Surrogate-model predictions:

lanthanum indate/lead titanate heterojunction on a (001) LaAl0.75Lu0.25O3 substrate / an ML model of a dielectric-dependent hybrid + SOC (remark: this method failed a lab check) / hole barrier from the first layer into the second: -0.95 eV